{"compound": "Bi2NpO6", "space_group": "Pnnm, orthorhombic", "method": "ML-r2SCAN", "mean electron mass [electron masses]": 6.1}
{"compound": "Cd4Al6O13", "space_group": "I-43m, cubic", "method": "ML-HSE06 with spin-orbit coupling where it matters, over all directions", "mean electron mass [electron masses]": 0.41}
{"compound": "Al3RhSe6", "space_group": "R-3", "method": "ML-r2SCAN", "mean electron mass [electron masses]": 0.68}
{"compound": "Cs6PrNi3H15", "space_group": "P-1", "method": "ML-r2SCAN", "mean electron mass [electron masses]": 1.80}
{"compound": "LiBaAgGeSe4", "space_group": "I-4, tetragonal", "method": "ML-r2SCAN", "mean electron mass [electron masses]": 0.38}
{"compound": "BiGaS3O12", "space_group": "C2/c, monoclinic", "method": "ML-r2SCAN", "mean electron mass [electron masses]": 2.03}
{"compound": "Na6MnCrF12", "space_group": "P21/c, monoclinic", "method": "ML-r²SCAN+U", "mean electron mass [electron masses]": 25.9}
{"compound": "C24H22N4O6", "space_group": "P-1", "method": "ML-r²SCAN+rVV10", "mean electron mass [electron masses]": 6.5}
{"compound": "Ni2SiO4", "space_group": "Fd-3m, cubic", "method": "ML-r2SCAN", "mean electron mass [electron masses]": 4.5}
{"compound": "HgCaCl4", "space_group": "R-3m, rhombohedral", "method": "ML-r²SCAN+U+rVV10", "mean electron mass [electron masses]": 0.52}
{"compound": "NdCrO4", "space_group": "I41/amd", "method": "ML-r²SCAN+U", "mean electron mass [electron masses]": 3.1}
{"compound": "Ag3Ca2PaS6", "space_group": "C2/m", "method": "ML-r2SCAN", "mean electron mass [electron masses]": 16.6}
{"compound": "Rb2NaCrH6", "space_group": "Fm-3m, cubic", "method": "ML-r2SCAN", "mean electron mass [electron masses]": 0.93}
{"compound": "Ga4Sn3Te2S8", "space_group": "Cmc21, orthorhombic", "method": "ML-r²SCAN+rVV10", "mean electron mass [electron masses]": 0.85}
{"compound": "C3H6ClN3", "space_group": "P21/c", "method": "ML-r²SCAN+rVV10", "mean electron mass [electron masses]": 4.7}
{"compound": "Sn4Ge3TeSe10", "space_group": "P21, monoclinic", "system": "carriers: electrons", "method": "ML-HSE06 with spin-orbit coupling where it matters, over all directions", "mean electron mass [electron masses]": 0.69}
{"compound": "Ag5Hf2F13", "space_group": "C2/m", "method": "ML-r²SCAN+rVV10", "mean electron mass [electron masses]": 0.60}
{"compound": "Ge2O3(SeO4)", "space_group": "Pmn21, orthorhombic", "method": "ML-r²SCAN+rVV10", "mean electron mass [electron masses]": 0.56}
{"compound": "Rb2AuCl3O", "space_group": "Amm2, orthorhombic", "method": "ML-r²SCAN+rVV10", "mean electron mass [electron masses]": 1.17}
{"compound": "Tl7AcBr12", "space_group": "R-3, rhombohedral", "method": "ML-r²SCAN+rVV10", "mean electron mass [electron masses]": 1.00}
{"compound": "C9H13Cl3N2O", "space_group": "P-1, triclinic", "method": "ML-r²SCAN+rVV10", "mean electron mass [electron masses]": 5.7}
{"compound": "Si9F10AmO9", "space_group": "P-1, triclinic", "method": "ML-r²SCAN+U+rVV10", "mean electron mass [electron masses]": 2.69}
{"compound": "I6H16ClN", "space_group": "P-1", "method": "ML-r²SCAN+rVV10", "mean electron mass [electron masses]": 0.86}
{"compound": "Ca2VTeW4O18", "space_group": "Cmc21, orthorhombic", "method": "ML-r²SCAN+U", "mean electron mass [electron masses]": 2.8}